To the reader: each result here is what a machine-learned model estimates the named functional would give, not a calculation or measurement. Some random noise has been added.

Within estimated HSE06, the neutral-pair binding energy for a complex of one Bi atom in place of a host Ge atom and a single Al interstitial at nearest-neighbour separation in GeO2 (P42/mnm) comes to about 0.7 eV.
Estimated HSE06 puts the interstitial-to-cluster binding energy for the defect in Si (Fd-3m) made by adding an interstitial W atom to a cluster of two Ge substituted next to a vacancy (remark: all defects neutral) at 2.9 eV.
Entry for the Pd(001)/RuO2(100) (rutile structure) interface after the addition of Cl at a coverage of 1/3 ML (remark: not checked against measurements): estimated r2SCAN relaxed interfacial work of separation = 0.2 J/m2.
The predicted relaxed work of separation for a film of Au(111) on C49-type TiSi2(010) with S at 0.94 monolayer coverage at the interface (remark: this method has passed no lab check, and failed one on pairs that react), using estimated r2SCAN+rVV10, is 0.6 J/m2.
For the defect-pair binding energy of the nearest-neighbour pair of the Ti interstitial and C on the O sublattice in TiO2 (I41/amd) (remark: all defects neutral), estimated HSE06 yields about 4.5 eV.
What does estimated HSE06 give for the interstitial trapping energy of the N interstitial trapped by the Ga3V cluster in silicon (remark: all defects neutral)? 4.58 eV.
With exchange and correlation described by estimated r2SCAN, the relaxed interfacial work of separation for an overlayer of CuPd(110) on zircon-type YVO4(100) with O at a coverage of 3/4 ML at the buried interface (remark: not checked against measurements) is 0.2 J/m2.
Note on substitutional P on the C site directly beside the Zn interstitial in C: defect binding energy (pair and separate parts all uncharged, positive means bound) with estimated HSE06 is 2.12 eV.
Estimated r2SCAN+rVV10 relaxed work of adhesion for Sn(100) on anti-anatase-type Mo2N(101) with 7.9 atoms/nm² of P where the two meet (remark: this method has passed no lab check, and failed one on pairs that react): 0.8 J/m².
Modelling the nearest-neighbour configuration of W at a site normally held by Ge and Mg at a site normally held by Ge in SiGe with estimated HSE06, one finds that the neutral-pair binding energy (positive when the pair is more stable than its separate neutral parts) is about 0.7 eV.
When SiGe with Fe at an interstitial site sitting right next to La on the Ge sublattice (remark: all defects neutral) is treated with estimated HSE06, the pairwise binding energy is 2.13 eV.
